formula  space group  theory  maximum polar-mode LO frequency ωLO [1/cm]
CaMn(SeO4)2  P42/mnm  ML-r²SCAN+U and HSE06  939
Ta₃CdCu₅Pt₃O₂₂  P-1  ML-PBEsol+U  787